GaCoP2 in Pmc21 by ML-r2SCAN meta-GGA -> cohesive energy (E_coh) 4.04 eV atom⁻¹